Properties predicted by machine learning for possibly hypothetical materials (not calculations).

Within ML-r2SCAN with HSE06 band edges, the N_{O} defect in Ba3Nb2O2(PO4)4 (P-1, triclinic) (remark: further charges may be stable) is found to have an E(0/−) - E_VBM of 2.01 eV.

Within ML-r²SCAN, Ag and Zn on each other's sites in Zn5Ag3 (Pbam) (charge: 0) is found to have a formation energy of a close antisite pair of -0.11 eV.

Within ML-r²SCAN, ZrGa2Cu2Pt3Au9 (Pmmm, orthorhombic) is found to have a shear modulus of 35.1 GPa.

Nb4Zn12MoIr (I4/mmm, tetragonal) was studied in ML-r²SCAN, where its plasma frequency equals 2.87 eV.